triclinic Ga1 In1 K2 Te5 (P$\bar{1}$, no. 2) / ML-r²SCAN+rVV10 / estimated energy gap: 1.3 eV
monoclinic Ca1 O8 Se1 Sr2 Te1 (P2$_1$, no. 4) / ML-DFT (r2SCAN) / orientation-averaged linear expansion coefficient α(300 K): 13 ppm/K
Ca (110) (Fm$\bar{3}$m) on a Pt$_3$Si (110) (C2/m) substrate / ML-r²SCAN+rVV10 (remark: this method failed a lab check) / interface separation energy: 3.2 J m-2
GeO$_2$ (10$\bar{1}$1) (P3$_1$21)/CaPtO$_3$ (001) (Cmcm) heterojunction / ML-r²SCAN+rVV10 with HSE06 band edges / valence band offset (film relative to the substrate): -2.1 eV
hexagonal Ac4 Cl3 N1 S3 (P6$_3$mc, no. 186), (10$\bar{1}$0) facet, from the bulk band edges / ML-DFT (r2SCAN) / VBM depth below vacuum: 5.5 eV
rhombohedral F6 Ni1 Sn1 (R$\bar{3}$, no. 148) / ML-PBEsol+U / high-frequency dielectric constant: 2.4
cubic Co1 Ru1 Sn1 V1 (F$\bar{4}$3m, no. 216) / ML-r²SCAN, quasi-harmonic to first order / mean linear thermal expansion coefficient at 300 K from r2SCAN: 9 ppm/K
FeAs$_2$ (010) (Pnnm)/TaON (100) (P2$_1$/c) heterojunction / ML-r²SCAN+rVV10 with HSE06 band edges / valence band offset (film relative to the substrate): 1.6 eV
a-AsSeS (atomic ratio As:Se:S = 18:42:40) / ML-r²SCAN+rVV10 (remark: a learned potential made the glass) / formation energy relative to the pure elements: 0.1 eV per atom
orthorhombic Ag5 Y3 (Cmcm, no. 63) / ML-DFT (r2SCAN) / estimated energy gap: 0.0 eV
monoclinic Ga2 N3 Si1 (Cm, no. 8) / ML-DFT (r2SCAN) / effective mass (holes): 1.2 m0
monoclinic Ba2 O21 Se2 Ta6 (P2$_1$/m, no. 11) / ML-DFT (r2SCAN) / high-frequency dielectric constant: 4.2